A fitted model's guesses for real and hypothetical materials (not calculations)

We ran ML-r²SCAN on AgSc(SO4)2 (space group P-3m1) and found that its hole effective mass m_p* is 8 m_0. When As2ThS5 (space group Pnma) is calculated with ML-r²SCAN, the hole effective mass m_p* is 1.4 m_0. When Na3Tl(TeO3)2 (space group C2) is calculated with ML-r²SCAN, the hole effective mass m_p* is 2.1 m_0. When Na2CdSi2S6 (space group Cc) is calculated with ML-r²SCAN, the hole effective mass m_p* is 2.6 m_0. When Al10Zn2Cd3Se20 (space group P21) is calculated with ML-r²SCAN, the hole effective mass m_p* is 2.6 m_0. When TlInGa4As6 (space group P-4m2) is calculated with ML-HSE06 with spin-orbit coupling where it matters, averaged at 300 K, over all directions, the avg. m_h* at the HSE06 level is 0.4 m_0. We ran ML-r²SCAN on K3FeCoH9 (space group P21) and found that its hole effective mass m_p* is 42 m_0. When C8LiCsN4O2 (space group P-1) is calculated with ML-r2SCAN+rVV10, the hole effective mass m_p* is 10 m_0. We ran ML-r²SCAN on Cs2Tl3PuO6 (space group C2/m) and found that its hole effective mass m_p* is 1.2 m_0. We ran ML-r2SCAN, averaged at 300 K, over all directions on KTbSe2 (space group R-3m) and found that its mean hole effective mass m_h* is 0.7 m_0. We ran ML-r²SCAN on Na3Ga7O12 (space group P-1) and found that its hole effective mass m_p* is 6 m_0. We ran ML-r²SCAN on KLaO2 (space group R-3m) and found that its hole effective mass m_p* is 3.1 m_0. When K7O2IBr2 (space group I4/mmm) is calculated with ML-r2SCAN+rVV10, the hole effective mass m_p* is 1.8 m_0. When Y3Tm12ScS24 (space group P2) is calculated with ML-r²SCAN, the hole effective mass m_p* is 1.1 m_0. We ran ML-r²SCAN on Ca2ScSbO6 (space group P-1) and found that its hole effective mass m_p* is 3 m_0. We ran ML-r2SCAN+rVV10 on HfSc2SnS7 (space group Cmc21) and found that its hole effective mass m_p* is 0.9 m_0. When CsNa3TeBr6Cl6 (space group P312) is calculated with ML-r2SCAN+rVV10, the hole effective mass m_p* is 7 m_0. When C13H11Cl2N (space group P-1) is calculated with ML-r2SCAN+rVV10, the hole effective mass m_p* is 8 m_0. We ran ML-r²SCAN on SrIrF6 (space group R-3) and found that its hole effective mass m_p* is 17 m_0. We ran ML-r²SCAN on Sc2FePdSb2 (space group I-42d) and found that its hole effective mass m_p* is 1.5 m_0. When ScCuSi3Se8 (space group P3m1) is calculated with ML-r2SCAN+rVV10, the hole effective mass m_p* is 1.4 m_0. We ran ML-r2SCAN+rVV10, averaged at 300 K on double perovskite La2MgSnO6 and found that its mean hole effective mass m_h* is 2.5 m_0. We ran ML-r2SCAN+rVV10 on AgRbMnI4 (space group Pmmm) and found that its hole effective mass m_p* is 1.1 m_0. We ran ML-r²SCAN on Cs7NpO6 (space group R3) and found that its hole effective mass m_p* is 16 m_0.